A fitted model's guesses for possibly hypothetical materials.

Ca2Ta2O7(110) [Fd-3m]/BaO(100) [Fm-3m] interface, fit 2 by ML-r²SCAN+rVV10 with HSE06 band edges -> valence offset (film less substrate) -0.33 eV
PbBr2(100) [Pnma]/Cu2GeSe3(010) [Cc] interface by ML-r²SCAN+rVV10 with HSE06 band edges -> valence offset (film less substrate) -2.11 eV
CaSnF6(01-12) [R-3]/CaZrO3(100) [Pnma] interface by ML-r²SCAN+rVV10 with HSE06 band edges -> valence offset (film less substrate) -3.48 eV
Pnma LaGaO3(110) on Fd-3m Ge(110), fit 2 by ML-r²SCAN+rVV10 with HSE06 band edges -> valence offset (film less substrate) -3.99 eV
Sr2NBr(0001) [R-3m]/K2PtCl4(001) [P4/mmm] interface by ML-r²SCAN+rVV10 with HSE06 band edges -> valence offset (film less substrate) -0.95 eV
SnO(001) [P4/nmm]/InN(0001)A [P6_3mc] interface by ML-r²SCAN+rVV10 with HSE06 band edges -> valence offset (film less substrate) 1.38 eV
ZrSiO4(100) [I4_1/amd]/Si3N4(11-20) [P6_3/m] interface by ML-r²SCAN+rVV10 with HSE06 band edges -> valence offset (film less substrate) -2.04 eV
BaBr2(101) [Pnma]/SnO2(110) [P4_2/mnm] interface, fit 2 by ML-r²SCAN+rVV10 with HSE06 band edges -> valence offset (film less substrate) 0.86 eV
F-43m CdTe(110) on Pbam PbZrO3(100) by ML-r²SCAN+rVV10 with HSE06 band edges -> valence offset (film less substrate) 0.64 eV
Cs2S3(010) [Cmc2_1]/SrTiO3(100) [Pm-3m] interface by ML-r²SCAN+rVV10 with HSE06 band edges -> valence offset (film less substrate) 1.66 eV
NaRhO2(0001) [R-3m]/Ge(110) [Fd-3m] interface, fit 4 by ML-r²SCAN+rVV10 with HSE06 band edges -> valence offset (film less substrate) -1.27 eV
Ca3Ti2O7(100) [Cmc2_1]/Cu2HgGeS4(001) [I-42m] interface by ML-r²SCAN+rVV10 with HSE06 band edges -> valence offset (film less substrate) -1.52 eV
Fd-3m Si(111) on Pm-3m Mg3NF3(100) by ML-r²SCAN+rVV10 with HSE06 band edges -> valence offset (film less substrate) 2.98 eV
RuAs2(010) [Pnnm]/Al2O3(01-12) [R-3c] interface, fit 2 by ML-r²SCAN+rVV10 with HSE06 band edges -> valence offset (film less substrate) 2.85 eV
Fm-3m Cs2GeF6(111) on I23 Bi12GeO20(100) by ML-r²SCAN+rVV10 with HSE06 band edges -> valence offset (film less substrate) -3.68 eV
P42/mnm ZnF2(100) on Fd-3m C(100) by ML-r²SCAN+rVV10 with HSE06 band edges -> valence offset (film less substrate) -3.17 eV
CaGeN2(001) [I-42d]/BaTiO3(110) [P4mm] interface by ML-r²SCAN+rVV10 with HSE06 band edges -> valence offset (film less substrate) 2.01 eV
Cmc21 Si2N2O(110) on Fm-3m SrS(100) by ML-r²SCAN+rVV10 with HSE06 band edges -> valence offset (film less substrate) -0.74 eV
NaAlF4(010) [Cmcm]/AgGaTe2(110) [I-42d] interface by ML-r²SCAN+rVV10 with HSE06 band edges -> valence offset (film less substrate) -4.57 eV
P63mc CdSe(0001)A on I4/mmm Bi2O2Se(103), fit 2 by ML-r²SCAN+rVV10 with HSE06 band edges -> valence offset (film less substrate) 0.18 eV
P-4m2 AlInP2(100) [zincblende (110)] on Ibam SiS2(100) by ML-r²SCAN+rVV10 with HSE06 band edges -> valence offset (film less substrate) 1.46 eV
BaBiO3(10-1) [C2/m]/GeTe(11-20) [R3m] interface, fit 2 by ML-r²SCAN+rVV10 with HSE06 band edges -> valence offset (film less substrate) -0.73 eV
HfS3(001) [P2_1/m]/SrIn2P2(10-10) [P6_3/mmc] interface by ML-r²SCAN+rVV10 with HSE06 band edges -> valence offset (film less substrate) -1.99 eV
4H SiC(0001)A on R-3m RbHoSe2(0001), fit 2 by ML-r²SCAN+rVV10 with HSE06 band edges (remark: 4f levels left out) -> valence offset (film less substrate) -1.94 eV